compound, space group, functional, result
Ga3RhO6, No. 146, ML-r²SCAN+rVV10, compression modulus 243 GPa
Ti4Ru3Ni, No. 47, ML-r2SCAN, predicted E_gap 0.00 eV